Estimates, from a fitted model

Columns: ML-estimated static relative permittivity; ML-estimated E_g [electronvolts]; ML-estimated CTE [10⁻⁶/K]; ML-estimated melting temperature [K]
La2MgGeO6: 22.4 5.02 9.7 2051
Nb0.97Ta0.03O2F [Pm-3m]: 71 3.22 10.3 1370
YTm2IO4: 12.9 4.65 13.0 2240
NaTaGe3O9: 9.9 4.65 5.0 1491
Zr3Cl2F18: 5.4 5.01 27.2 420
Rb3WIO4: 6.1 4.50 29.7 1079
Al0.44In0.56N: 10.4 2.57 4.6 1988
nickelic oxide: 11.7 0.90 10.0 1438